In place of calculations or measurements, all entries below give a machine-learned model's estimate of what the named method would yield. Some random noise has been added.

For the binding energy (positive if they attract) (between neutral defects) for the Al_i–Cd_Si pair in zinc-blende Si0.5Ge0.5 (F-43m, cubic, ordered alloy), the ML-predicted HSE06 hybrid DFT value is 1.85 eV.
If ML-predicted HSE06 hybrid DFT is used for the vacancy-dopant cluster Se2Mg2V in Si (remark: all defects neutral), the resulting cumulative binding energy is 8.1 eV.
We report the ML-predicted HSE06 hybrid DFT pairing energy (positive means attraction) for neutral pair from neutral constituents for interstitial Al paired with a Fe atom occupying an Al lattice site in corundum (aluminum oxide) as 4.1 eV.
Result for the Na interstitial neighboring the Sc interstitial (Na(i)–Sc(i)) in tetragonal zirconium silicate (I41/amd, No. 141), ML-predicted HSE06 hybrid DFT level, E_b (neutral pair from neutral constituents, positive if bound): about -0.4 eV.
ML-predicted r2SCAN meta-GGA | a layer of TiN(001) on a substrate of Ni2B(101) (CuAl2 structure) with Si at an areal density of 8.8 nm^-2 sandwiched between them (remark: not checked against measurements) | impurity-modified work of separation | about 0.36 J/m^2
If you need the interface segregation energy (lowest-energy interface site minus semiconductor bulk site) for an interface between WC (WC type) and Ge(111) containing an extra Na atom between lattice sites (remark: an idealized interface), ML-predicted r2SCAN meta-GGA gives 0.6 eV.
Estimated binding energy (positive if they attract) (between neutral defects) for P on N's site next to interstitial Nb in wurtzite GaN (P63mc) (ML-predicted HSE06 hybrid DFT): 1.18 eV.
In the ML-predicted HSE06 hybrid DFT description of a nearest-neighbor H_Se–P_Se pair in 2H-tungsten diselenide, the association energy (neutral pair from neutral constituents, energy released on pairing) is 0.2 eV.
Based on ML-predicted HSE06 hybrid DFT, the binding energy of the complex (isolated defects minus complex) for neutral defects for Ba on Si's site next to interstitial Ag in diamond cubic Si (Fd-3m) is estimated at 2.9 eV.
This section concerns the Mo_i defect added to a monovacancy with four Mg substituted in its first shell in Ge (remark: all defects neutral), whose stepwise interstitial binding energy in ML-predicted HSE06 hybrid DFT is 2.3 eV.
The ML-predicted r2SCAN meta-GGA functional places the relaxed work of separation for the Ir(111)/ReB2(10-10) (rhenium diboride structure) interface after the addition of H at a coverage of 0.57 ML (remark: not checked against measurements) at 2.1 J/m^2.
The short answer is that the ML-predicted r²SCAN+rVV10 relaxed separation work (lower of the values for leaving the impurity on the film or on the substrate) for the Ni(001)/PdCoO2(01-12) (delafossite structure) interface with F at a dose of 1.4e15 cm^-2 (remark: this method has passed no lab check, and failed one on pairs that react) is 1.1 J/m^2.
The ML-predicted HSE06 hybrid DFT functional places the pairing energy (neutral pair from neutral constituents, > 0 is attractive) for La_Si-Ti_i in 3C-CSi (F-43m) at 2.7 eV.
